Estimated by a model fitted to DFT

According to surrogate r2SCAN+rVV10, a film of TbMg (110) on Li3P (0001) (remark: this method failed a lab check: work of separation) has a work of separation of 0.86 J m-2.

At the surrogate r2SCAN+rVV10 level, a film of LaVO4 (001) on ε-GaSe (0001) shows a work of separation of 0.27 J m-2.